Estimates, from a fitted model

For each compound: ML-estimated elastic constant C11 [GPa]; ML-estimated melting point [K]
Co0.95Pt0.05 270 1696
Fe0.05Rh0.95S1.97 186 1355
Gd0.97La0.03 66 1495
Ti(WSe4)2 65 957
Li0.4CoS1.98Se0.02 132 1222
Mn2.43Fe0.47Ca0.108Ba0.012Al1.98Si3O12 (Ia-3d) 307 1721
KCdIBr2 31.1 696
Mg3Al2Ge3O12 273 1897
ZrTi0.15Si0.85O4 369 2048
WNbV 334 2472
Ag0.99Au0.01 126 1219
F2 6.3 78.0
TeF6 (Im-3m) 15.8 249
Ca3Co2Ge3O12 247 1840
K3LiCr2O8 52 989
YNiIn4Ge2 120 975
YZnO3 229 1884
Mg2Ge0.1Si0.9 121 1330
Ce0.97La0.03Ru4Sb12 177 1410
Cs3PbCl5 26.7 870
Ni2O 244 1466
PdZrV 200 1558
Ta0.8W0.2 308 3016
Ti1.4Cu0.6 181 1265